Surrogate-model predictions for materials that may not exist (not calculations)

Crystal, Symmetry, Functional, Remark, Result
BaSbVO6, P3, ML-r²SCAN, -, "predicted direct band gap deformation potential ∂Eg,dir/∂ln V 0.06 eV"
CaAuCu6, P4/mmm, ML-r²SCAN, -, elastic stiffness C12 81 GPa
ScMg2GaBe, I4mm, ML-r²SCAN, -, figure of merit ρλ along the optimal transport axis 11.6 ×10⁻¹⁶ Ω m²
K5IrO6, P3, ML-r²SCAN, -, TCW 27 K
Sc3Zn3PdTe2, P-62m, ML-r²SCAN, -, 550 nm reflectance 44.7 %
La4CuRh3, P4/mmm, ML-r²SCAN, -, shear wave velocity 1.34 km s⁻¹
Ba2BiIrS5, Cmc2_1, ML-r²SCAN, -, elastic stiffness C12 35 GPa
cadmium selenide (0001) contacted by tin, -, ML-r2SCAN with HSE06 band edges, this method failed a lab check, barrier height ΦBp 1.58 eV